Throughout this document, values are a machine-learned model's estimates of what the named functional would produce, not calculations or measurements. Some random noise has been added.

In surrogate DFT (r2SCAN), the segregation energy (final minus initial energy as the dopant leaves the semiconductor interior for the best interface site) associated with the Se_Si substitutional defect placed at the a-Ti<sub>0.8</sub>Si<sub>0.2</sub>O<sub>2</sub>-on-SiGe(001) interface (remark: an idealized interface; a learned potential made the glass) is -0.9 eV.
Within the surrogate DFT (r2SCAN) approximation, the work of separation for In(101)/NiSi<sub>2</sub>(110) (fluorite type) with 7.8 atoms of Mn per square nanometre between film and substrate (remark: not checked against measurements) takes the value about 1.8 J m-2.
[surrogate hybrid DFT (HSE06)] The pair binding energy (positive if bound) for neutral defects for Sb on Si's site next to interstitial Cu in HfSiO4 (I41/amd) is 0.9 eV.
Surrogate hybrid DFT (HSE06) | Si on Te's site next to interstitial Au in zinc-blende CdTe (F-43m) | binding energy (neutral defects, energy cost of separating the pair) | 1.0 eV
The surrogate hybrid DFT (HSE06) number for the binding energy (positive if they attract) (between neutral defects) of the nitrogen-cobalt pair (N_O–Coᵢ) in anatase TiO₂ is about 2.9 eV.
Our surrogate DFT (r2SCAN) estimate of the best-site segregation energy (interface minus semiconductor interior) for substitutional Sb on the Si site placed at the RhSi (FeSi type)-on-SiGe(001) interface (remark: an idealized interface) is -1.0 eV.
Entry for the Ta<sub>5</sub>Si<sub>3</sub>/Si(111) interface with one Ag atom in an interstitial position (remark: an idealized interface): surrogate DFT (r2SCAN) dopant segregation energy (best interface site relative to the semiconductor interior, negative if the interface is preferred) = -1.4 eV.
We report the surrogate hybrid DFT (HSE06) binding energy (separated minus paired, all defects neutral) for O occupying one Se site paired with the H adatom at nearest-neighbour distance in 1L-MoSe<sub>2</sub> as 1.3 eV.
Surrogate DFT (r2SCAN) predicts the segregation energy (negative when the best interface site is more stable than a site inside the semiconductor) for interstitial Fe at the buried interface of Sc<sub>3</sub>Si<sub>5</sub>-covered SiGe(110) (remark: an idealized interface) to be -3.21 eV.
If surrogate hybrid DFT (HSE06) is used for Br on O's site next to interstitial Ni in rhombohedral LaAlO3 (R-3c), the resulting complex binding energy (neutral defects, isolated defects minus complex) is 0.00 eV.
Using surrogate hybrid DFT (HSE06), we find that the pair binding energy for a single Bi atom replacing Mo and Sb on the Mo sublattice side by side in 1L-MoTe<sub>2</sub> (remark: all defects neutral) is 0.6 eV.
Based on surrogate hybrid DFT (HSE06), the binding energy (positive if they attract) (between neutral defects) for the yttrium-platinum pair (Y_Ga–Ptᵢ) in monoclinic gallium oxide is estimated at about 0.66 eV.
Surrogate r2SCAN+rVV10 predicts the work of separation (relaxed, with the impurity staying on whichever surface gives the lower energy) for the interface between Tl(0001) and B-terminated W<sub>2</sub>B(001) (CuAl2 type) containing O impurities at 1.1e15 cm⁻² (remark: this method has passed no lab check, and failed one on pairs that react) to be about 0.8 J m-2.
Density functional theory with surrogate hybrid DFT (HSE06) puts the E$_b$ (isolated defects minus complex) for neutral defects for a nearest-neighbor $\mathrm{Nb_{La}}$–$\mathrm{P_{O}}$ pair in A-lanthanum oxide at about 3.5 eV.
System: Ru(0001) deposited over Cl at 8.0 atoms per nm² on SrO(110) (rock salt type) (remark: not checked against measurements); functional: surrogate DFT (r2SCAN); relaxed separation work (lower of the values for leaving the impurity on the film or on the substrate): 0.7 J m-2.
Checked the surrogate DFT (r2SCAN) best-site segregation energy (interface minus semiconductor interior) for interstitial Nb at the interface between a-Hf<sub>0.5</sub>Zr<sub>0.5</sub>O<sub>1.45</sub>N<sub>0.36</sub> and Si(001) (remark: an idealized interface; a learned potential made the glass) and got -1.88 eV.
Note on a $\mathrm{Ti_{i}}$-$\mathrm{B_{i}}$ pair in zinc-blende ZnS (F$\bar{4}$3m, no. 216): E$_{bind}$ (neutral defects, positive if bound) with surrogate hybrid DFT (HSE06) is about 3.2 eV.
Surrogate DFT (r2SCAN) puts the solute segregation energy (energy with the dopant at its preferred interface site less that with it in the semiconductor) for the S interstitial at the interface of ZrSi (FeB type) on Si(110) (remark: an idealized interface) at about -1.3 eV.
